Estimates, from a fitted model

Columns: ML-estimated thermal conductivity [W/(m K)]; ML-estimated enthalpy of formation [eV/atom]
Zr8Ba9Cs4Se27, 0.55 -1.86
AlRbTe2, 1.1 -0.97
NaCa2MgBi2, 1.4 -0.75
KGdSe2, 2.3 -1.98
HgFe2O4, 4.4 -1.34
Nd2BaS4, 1.4 -2.41
Cl13TaZr2, 1.0 -1.82
NaSiTe2, 1.2 -0.56
CaZn(SnO3)2, 4.3 -2.22
AlSiTe3, 1.2 -0.37
Ca2KBr5, 1.1 -2.27
PZnSbGe (space group I-42d, #122), 6.5 -0.16
Zn0.83Hg0.17Te, 1.8 -0.51
lanthanum gadolinium oxide, 2.1 -3.78
Ca2PH4F13, 1.3 -2.83
FeVGe, 5.0 -0.30
V6Be4O19, 4.3 -2.50
BePr2Se4, 1.2 -1.83
Bi3Tl2K6, 0.70 -0.42
La4Si2SnSe5O13, 2.1 -2.57
Fe0.9Mn0.1CuO2, 5.6 -1.35
MnSnAs2, 8 -0.19
Cu3TaS3.6Se0.4, 2.8 -0.70
FeCsSe2, 1.9 -0.89
Sm3Al5Te12, 0.8 -1.01
AgC10NF14, 1.4 -1.09
SI4, 0.8 0.08
NbPS3, 3.1 -0.81
AlGd3O6, 3.1 -3.74
Cd0.96Zn0.04Te, 3.4 -0.51
Mg2Ge0.9Si0.1, 4.3 -0.35
BiAgRb2Br6, 0.37 -1.22